Rough figures, taken from calculations and perturbed at random

crystal & case & theory & result \\
\hline
hexagonal BN & interstitial W diffusion, doubly positive, unpaired electrons: 2 & approximate HSE06 & migration energy barrier Em parallel to the (0 0 1) plane 1.65 eV \\
rhombohedral perovskite LaAlO3 & Ca_La–Mg_Al pair & approximate HSE06 & trap level Et − Ev (0/2-) 1 eV \\